Within ML-r²SCAN+rVV10 with HSE06 band edges, P4/nmm SrHBr(001) on P-1 HfZrO4(110) [baddeleyite (110)] is found to have a valence offset (film less substrate) of -0.02 eV.

Within ML-r²SCAN+rVV10 with HSE06 band edges, orthorhombic Ba3P4(010) on top of trigonal SiO2(10-11), fit 2 is found to have a valence offset (film less substrate) of 4.94 eV.

R-3m BaSiF6(11-20) on P63/mmc YCuO2(10-10) was studied in ML-r²SCAN+rVV10 with HSE06 band edges, where its valence offset (film less substrate) equals -4.98 eV.

F-43m BeTe(111)B on Pbcm TlF(001) was studied in ML-r²SCAN+rVV10 with HSE06 band edges, where its valence offset (film less substrate) equals 2.15 eV.

rhombohedral RbTbSe2(0001) on top of cubic GaP(110) was studied in ML-r²SCAN+rVV10 with HSE06 band edges (remark: 4f levels left out), where its valence offset (film less substrate) equals 1.60 eV.

Within ML-r²SCAN+rVV10 with HSE06 band edges, enargite-type Cu3PSe4(010) on top of cubic KMgF3(110) is found to have a valence offset (film less substrate) of 5.55 eV.

rhombohedral ZnGeO3(0001) on top of hexagonal In2Se3(10-10) was studied in ML-r²SCAN+rVV10 with HSE06 band edges, where its valence offset (film less substrate) equals -1.69 eV.

Fm-3m Na2O(111) on Pmn21 Ag3PSe4(010) was studied in ML-r²SCAN+rVV10 with HSE06 band edges, where its valence offset (film less substrate) equals 0.55 eV.